ML estimates for known or invented materials (not first-principles results):

[ML-DFT (r2SCAN)] Al3SiCN3(010) surface (space group Pm, no. 6): ionization energy = 5.06 eV
[ML-DFT (r2SCAN)] V2TiSe4(10-17) surface (space group R-3, no. 148): ionization energy = 4.92 eV
[ML-r²SCAN+U+rVV10] Hf6Cr12O27Cl4F2(001) surface (space group C2, no. 5): ionization energy = 6.57 eV
[ML-DFT (r2SCAN)] MgZn2Be2Te5 (space group Pna21), (100) surface: ionization energy = 5.64 eV
[ML-DFT (r2SCAN)] P3AlO7(130) surface (space group C222_1, no. 20): ionization energy = 6.49 eV
[ML-DFT (r2SCAN)] VCuRb2O4(111) surface (space group C2/c, no. 15): ionization energy = 3.31 eV
[ML-DFT (r2SCAN)] SnCsF5(100) surface (space group Cmce, no. 64): ionization energy = 8.60 eV
[ML-DFT (r2SCAN)] Al7In7ScAgO24(01-11) surface (space group P3m1, no. 156): ionization energy = 6.46 eV
[ML-r²SCAN+U] Co2Ca3Si4O14(110) surface (space group Cm, no. 8): ionization energy = 6.26 eV
[ML-r²SCAN+rVV10] Al4Mg3C4S(11-20) surface (space group R-3m, no. 166): ionization energy = 4.25 eV
[ML-r²SCAN+rVV10] Cu2AgSbS4(100) surface (space group I-4, no. 82): ionization energy = 5.30 eV
[ML-DFT (r2SCAN)] Ni5Cs4O10(2-21) surface (space group P-1, no. 2): ionization energy = 3.39 eV
[ML-DFT (r2SCAN)] Na6UO6 (space group R-3), (10-14) surface: ionization energy = 3.70 eV
[ML-r²SCAN+D4] CdBi2S4(0001) surface (space group R-3m, no. 166): ionization energy = 6.49 eV
[ML-r²SCAN+rVV10] InCsO2(10-14) surface (space group R-3m, no. 166): ionization energy = 3.72 eV
[ML-DFT (r2SCAN)] YIrO3 (space group P63/mmc), (10-10) surface: ionization energy = 4.08 eV